# Learned estimates of DFT results for materials that may not exist (not first-principles results)

## Ga1 Rh3 (P4/mmm)
ML-r2SCAN results
minimum unscreened plasma energy over polarizations: 4.45 eV